These calculated values have been blurred a little, so none is exact

Q: What does approximate HSE06 give for nitrogen at an oxygen site paired with a vacant aluminum site in rhombohedral LaAlO3 in R-3c?
A: The position of the +1/-3 level above the VBM is 3.18 eV.

Task: estimate the approximate HSE06 result for substitutional C on the N site directly beside a single C atom replacing N in cubic BN.
Answer: position of the -1/-2 level above the VBM 2.57 eV

Q: What does approximate HSE06 give for a V_Al vacancy in sapphire (Al2O3) (remark: v_Al(+2) can rearrange into a lower defect; the host may rearrange around v_Al(+2); the host may rearrange around v_Al(+1); v_Al can rearrange into a lower defect)?
A: The ε(+2/+1) above the valence band maximum is 0.93 eV.

Q: What does approximate HSE06 give for a complex of a Be atom occupying a Ga site and F substituting for N in wurtzite GaN?
A: The thermodynamic charge transition level (+1/-1) from the valence band is 3.25 eV.

Task: estimate the approximate HSE06 result for Sn on Si's site next to Zr on Si's site in α-quartz SiO2 in P3221 (remark: the host may rearrange around Sn_Si–Zr_Si(-1)).
Answer: thermodynamic charge transition level (0/-1) from the valence band 5.9 eV

Q: What does approximate HSE06 give for substitutional F on the O sublattice next to La replacing a Hf atom in monoclinic HfO2?
A: The ε(+1/0) − E_V is 0.3 eV.

Task: estimate the approximate HSE06 result for a nearest-neighbor pair of an extra, interstitial O atom and substitutional Ge on the La sublattice in hexagonal La2O3.
Answer: +1/-1 charge-state transition energy above the VBM 1.78 eV

Task: estimate the approximate HSE06 result for the first-neighbour pair formed by one Be atom in place of a host Si atom and one O atom in an interstitial position in 4H-SiC (remark: Be_Si–O_i can rearrange into a lower defect).
Answer: ε(0/-1) above the valence band maximum 1.86 eV

Task: estimate the approximate HSE06 result for a single Mg vacancy next to a single Sc atom replacing Mg in MgO in Fm-3m.
Answer: transition level above valence band (+2/+1) 0.09 eV

Task: estimate the approximate HSE06 result for a nearest-neighbor pair of C substituting for As and Be at a B site in cubic BAs in F-43m (remark: Be_B–C_As(0) may not be converged).
Answer: transition level for 0/-1 relative to the VBM 0.45 eV

Task: estimate the approximate HSE06 result for a complex of substitutional C on the O sublattice and Sn on the In site in bixbyite In2O3 in Ia-3.
Answer: ε(+2/0) − E_V 2.54 eV

Task: estimate the approximate HSE06 result for a complex of substitutional N on the O site and the Sc_Zr substitutional defect at nearest-neighbour separation in monoclinic ZrO2.
Answer: location of ε(+1/-2) above the valence band edge 2.17 eV

Task: estimate the approximate HSE06 result for substitutional Ge on the Ga site as a nearest neighbour of a vacancy left by a missing Ga atom in β-Ga2O3 in C2/m (remark: the host may rearrange around Ge_Ga–v_Ga(+1)).
Answer: ε(+1/0) − E_V 0.19 eV

Q: What does approximate HSE06 give for F occupying one O site as a nearest neighbour of a vacancy on the Zr sublattice in zircon, ZrSiO4 (remark: the host may rearrange around F_O–v_Zr(+1))?
A: The transition level above valence band (+1/-1) is 1.56 eV.

Task: estimate the approximate HSE06 result for F occupying one O site and Al on the Ti sublattice on neighbouring sites in antiferrodistortive SrTiO3 (remark: sensitive to the host's soft mode; the perfect host can distort, which the reference lacks).
Answer: E(+1/0) − E_VBM 0.8 eV

Task: estimate the approximate HSE06 result for magnesium at a titanium site in anatase (TiO2).
Answer: transition level above valence band (0/-2) 1.37 eV